Neither calculated nor measured, every value below is a machine-learned model's estimate of what the named method would find. Some random noise has been added.

ML-estimated HSE06 puts the defect-defect binding energy for one Cl atom in an interstitial position adjacent to an extra Ti atom between lattice sites in germanium (remark: all defects neutral) at 0.3 eV.
Note on Ta at a site normally held by Si immediately neighbouring an interstitial H atom in Si: neutral-pair binding energy with ML-estimated HSE06 is 1.6 eV.
Note on the Al_i defect paired with a single Co interstitial at nearest-neighbour distance in silicon: binding energy (drop in energy from two distant neutral defects to one neutral pair) with ML-estimated HSE06 is 1.6 eV.
The ML-estimated HSE06 result for the defect-pair binding energy of a defect pair in germanium with the Ru interstitial next to Pt on a host lattice site (remark: all defects neutral) is 1.2 eV.
For reference, the ML-estimated HSE06 binding energy (neutral pair relative to its separate neutral parts, positive if bound) for B substituting for Ge and an extra Ag atom between lattice sites on neighbouring sites in SiGe (F-43m) is about 0.8 eV.
Result for a complex of a single N atom replacing Si and the Re-on-Si substitution at nearest-neighbour separation in silicon, ML-estimated HSE06 level, pair binding energy (energy of the isolated neutral defects minus that of the neutral pair): about 2.1 eV.
Q: What is the ML-estimated HSE06 pairing energy (isolated neutral defects minus neutral pair, positive if bound) for one Na atom in an interstitial position and a single Na interstitial in adjacent positions in the SiGe (F-43m) lattice? A: 0.8 eV.
For the binding energy (drop in energy from two distant neutral defects to one neutral pair) of a defect pair in Ge with the C_i defect next to one Na atom in place of a host Ge atom, ML-estimated HSE06 yields 3.2 eV.
